InMg₂Cs₆TeBr₉ [P1̄, triclinic] / ML-HSE06 / estimated band gap: 3.43 eV
HfLi₆K₂Te₆ [R3̄, rhombohedral] / ML-GW (G₀W₀@r2SCAN) / estimated band gap: 2.83 eV
Ag₂GeO₃ (silver metagermanate) [P2₁2₁2₁, orthorhombic] / ML-G₀W₀@HSE06 with spin-orbit coupling / estimated band gap: 1.95 eV
HgGa3As3S [Pmn21] / ML-HSEsol / estimated band gap: 1.04 eV